ML estimates for real and hypothetical materials (not simulated directly)

1. Ga2 La3 Zn1 (P4/mmm, no. 123): ML-DFT (r2SCAN) intraband plasma frequency 3.38 eV
2. Ca1 Cu8 Mg3 (R3m, no. 160): ML-DFT (r2SCAN) intraband plasma frequency 5.73 eV
3. Cu1 La3 Pd3 (Pm-3m, no. 221): ML-DFT (r2SCAN) intraband plasma frequency 4.09 eV
4. Cs3 H12 Pb4 (Im-3, no. 204): ML-r2SCAN+rVV10 intraband plasma frequency 2.41 eV